formula	space group	functional	result
SrAg₂TeSe	P3m1, trigonal	ML-r2SCAN+rVV10	effective mass (holes) 0.59 m₀
BeAlGaSnN₄	C2/c, monoclinic	ML-r2SCAN meta-GGA	effective mass (holes) 1.16 m₀
Y₃ZrO₆	R3̄, rhombohedral	ML-r2SCAN meta-GGA	effective mass (holes) 1.94 m₀
LuZnBe(PO4)F4	Pmma	ML-r2SCAN meta-GGA	effective mass (holes) 3.5 m₀
LiCuCl₂F	I4/mcm, tetragonal	ML-r2SCAN meta-GGA	effective mass (holes) 2.11 m₀
C₁₀H₁₃N₃O₆	P1, triclinic	ML-r2SCAN+rVV10	effective mass (holes) 9.0 m₀
Li₄SiO₄ (tetralithium silicate)	Cmcm, orthorhombic	ML-r2SCAN meta-GGA	effective mass (holes) 3.9 m₀
K4MnTe3O12	Im-3m	ML-r2SCAN meta-GGA	effective mass (holes) 1.62 m₀
FrLiCdPbF₈	Cmmm, orthorhombic	ML-r2SCAN meta-GGA	effective mass (holes) 3.9 m₀
InSiTeRhO8	R3c	ML-r2SCAN+rVV10, without spin-orbit coupling, averaged at 300 K, over all directions	average effective mass of holes 5.6 m₀
MnAl₄Sn₃Se₆Br₃Cl₆	Cm, monoclinic	ML-r2SCAN+rVV10	effective mass (holes) 2.03 m₀
Ba₁₂Sr₄Ti₁₅GeO₄₈	Cc, monoclinic	ML-r2SCAN meta-GGA	effective mass (holes) 3.4 m₀
ordered Ba₀.₅Ca₀.₅Se	P4/nmm, tetragonal	ML-r2SCAN+rVV10	effective mass (holes) 0.84 m₀
H₁₆C₇S₄NO₄	P2₁/c, monoclinic	ML-r2SCAN+rVV10	effective mass (holes) 12.5 m₀
Ra2TiWO6	P-1	ML-r2SCAN+U	effective mass (holes) 2.85 m₀
RbKLi2O2	Pcca	ML-r2SCAN meta-GGA	effective mass (holes) 5.4 m₀
K₂PbCeSe₄	P2/m, monoclinic	ML-r2SCAN meta-GGA	effective mass (holes) 1.08 m₀
Y₃La₃C₂O₅	P6₃/mmc, hexagonal	ML-r2SCAN meta-GGA	effective mass (holes) 0.73 m₀
Tl₂Cd₃Br₈	C2/m, monoclinic	ML-r2SCAN+rVV10	effective mass (holes) 1.46 m₀
TlDyP2Se6	P21	ML-r2SCAN+rVV10	effective mass (holes) 1.04 m₀
Cs₂CuNbS₄	Fddd, orthorhombic	ML-r2SCAN+rVV10	effective mass (holes) 3.16 m₀
K₆HBr₅	C2/m, monoclinic	ML-r2SCAN+rVV10	effective mass (holes) 17.5 m₀
C₇H₃N₂NaO₆	P3₁21, trigonal	ML-r2SCAN meta-GGA	effective mass (holes) 10.7 m₀
Zn₂NCl	Pna2₁, orthorhombic	ML-r2SCAN meta-GGA	effective mass (holes) 2.22 m₀